Task: estimate the ML-HSE06 result for N on O's site in Sm2Ti2Ga2MoSe2O10 in R3c (remark: further charges may be stable; 4f levels left out).
Answer: transition level above valence band (0/-1) 0.36 eV

Q: What does ML-r2SCAN with HSE06 band edges give for C on the P site in cubic Be₁₃Si₂P₆ in I4̄3m (remark: further charges may be stable)?
A: The transition level above valence band (0/-1) is 0.00 eV.

Task: estimate the ML-HSE06 result for N on the O site in ferroelectric orthorhombic HfO₂ (remark: further charges may be stable).
Answer: transition level above valence band (0/-1) 2.27 eV

Q: What does ML-r2SCAN with HSE06 band edges give for Si on the Sb site in monoclinic Bi₂SbAsO₈ in P2₁ (remark: further charges may be stable)?
A: The transition level above valence band (0/-1) is 0.96 eV.

Task: estimate the ML-r2SCAN with HSE06 band edges result for Ho on Zn's site in Zn2Si2SbAs3 in C2 (remark: further charges may be stable; 4f levels left out).
Answer: transition level above valence band (0/-1) 1.35 eV

Q: What does ML-r2SCAN with HSE06 band edges give for Cr on the Sn site in β-SnB₄O₇ (remark: further charges may be stable)?
A: The transition level above valence band (0/-1) is 3.98 eV.

Q: What does ML-DD-RSH-CAM give for Al on the Sn site in monoclinic SnHgAg₂SeO₃ in Cm (remark: further charges may be stable)?
A: The transition level above valence band (0/-1) is 0.28 eV.

Q: What does ML-r2SCAN+rVV10 with HSE06 band edges give for N on S's site in Mg4TeSe2S in I-42m (remark: further charges may be stable)?
A: The transition level above valence band (0/-1) is 0.74 eV.

Q: What does ML-HSE06 give for Cl on O's site in GaAlO3 in Pna21 (remark: further charges may be stable)?
A: The transition level above valence band (0/-1) is 5.25 eV.

Q: What does ML-HSE06 give for Li on the Zn site in rhombohedral In₂Zn₃Te₆ in R3 (remark: further charges may be stable)?
A: The transition level above valence band (0/-1) is 0.12 eV.

Task: estimate the ML-r2SCAN with HSE06 band edges result for Mg on the Sn site in tetragonal SnZnCu₂Se₄ in I4̄ (remark: further charges may be stable).
Answer: transition level above valence band (0/-1) 0.00 eV

Task: estimate the ML-r2SCAN with HSE06 band edges result for N on the O site in monoclinic Ga₂TlLi₃O₆ in Pc (remark: further charges may be stable).
Answer: transition level above valence band (0/-1) 1.99 eV